Machine-learning estimates, not calculations

Q: What does ML-estimated r²SCAN+rVV10 give for bcc sodium(111) with a body-centered tetragonal indium(101) overlayer?
A: The work of separation is 1 J/m².